Properties predicted by machine learning (not calculations):

[ML-r²SCANh] Li4SiSnN4 in P2_1/c: ion-clamped dielectric constant = 4.4
[ML-HSE] KNb5O13 in C2: ion-clamped dielectric constant = 4.8